Formula; Symmetry; Case; Method; Remark; Result
PdSb2Se4; P21/c; -; ML-r²SCAN+rVV10; -; mean electron mass 0.57 m_e
BaMgH4; Cmcm; (110) surface, from the bulk band edges; ML-DFT-r2SCAN; -; ionization energy 4.74 eV
MnPt3Sb4; C2/m, no. 12; -; ML-r²SCAN+rVV10; -; predicted band gap 0.00 eV
hexagonal Pt2B(0001) on top of cubic Ba2MgWO6(100); -; -; ML-r²SCAN+rVV10 with HSE06 band edges; this method failed a lab check; electron barrier 1.36 eV
In0.0625Al0.6875Ga0.25N/GaN on AlN(0001); -; -; ML-HSE06+SOC; this method failed a lab check; hole barrier from the first layer into the second -0.49 eV
GeSe2 (germanium diselenide); P2_1/c, no. 14; point defect V_{Se}; ML-DD-RSH-CAM; further charges may be stable; transition level above valence band (+1/0) 0.80 eV
Mo2Cr4Al3C3; C2/c, no. 15; -; ML-DFT-r2SCAN; -; shear modulus 125 GPa
FeTaO4 (iron(III) tantalate); I4_1md, no. 109; -; ML-DFT-r2SCAN; without LO-TO splitting; top optical phonon 848 cm-1